# Machine-learning estimates for possibly hypothetical materials

In₀.₃₁₂₅Al₀.₅Ga₀.₁₈₇₅N–In₀.₁₂₅Al₀.₃₇₅Ga₀.₅N heterointerface, coherently strained to (0001)-oriented In₀.₃₁₂₅Al₀.₆₈₇₅N by ML-HSE06 + SOC (remark: this method failed a lab check) => hole barrier from the first layer into the second 0.13 eV
Tl₃Ce₂YS₆ [C2/m] by ML-r2SCAN+rVV10 => shear modulus 24.2 GPa
amorphous Zr85Hf10N5 oxide by ML-r2SCAN with HSE06's shift (remark: a learned potential made the glass; this method failed a lab check) => predicted Tauc gap 4.69 eV
a-Y₀.₄₈Al₀.₂₇Si₀.₂₅O₁.₆₂₅ by an ML model of a learned potential => density 3.99 g/cm³
a-Mg₀.₅₅Zn₀.₃₈K₀.₀₇O₀.₉₆₅ by ML-r2SCAN+rVV10 (remark: a learned potential made the glass) => Young's modulus 94 GPa
TaAl₁₂ [P4₂/mmc] by ML-r2SCAN meta-GGA => bulk modulus 98 GPa
Bi3Rh on amorphous Al2O3 by ML-r2SCAN meta-GGA (remark: a learned potential made the glass; this method failed a lab check) => effective work function 4.27 eV
Zr₄ScTa₃N₈ [Pnma] by ML-r2SCAN meta-GGA => phonon-limited resistivity at 300 K 41.7 μΩ cm